Surrogate-model predictions (not first-principles results).

CaIn2S4 (Cmcm); ML-DFT (r2SCAN); effective mass of electrons: 0.30 m_e
melt-quenched amorphous Si0.08As0.27Sb0.19Te0.46; ML-r2SCAN+D3 (remark: a learned potential made the glass); per-atom formation energy: 0.06 eV/atom
I4/m Zr5Te4(110) on C2/c LuNbO4(010); ML-r2SCAN+rVV10 with HSE06 band edges (remark: this method failed a lab check); Schottky barrier height for electrons: 0.49 eV
YSc4Te6 (#63); ML-r2SCAN+rVV10; free-carrier plasma frequency: 2.32 eV
Ag3Nb7O19 (#176), 300 K; ML-DFT (r2SCAN); lattice thermal conductivity without isotope scattering: 1.39 W/m·K
Sr2PdZn6 (P-3m1); ML-DFT (r2SCAN); predicted band-gap energy: 0.00 eV
CaSnS2 (10-10) surface (#164); ML-r2SCAN+rVV10; surface energy per unit area: 0.49 J m-2
amorphous Ge41As23S36; ML-r2SCAN+D3 (remark: a learned potential made the glass); predicted E_g (without band tails): 1.43 eV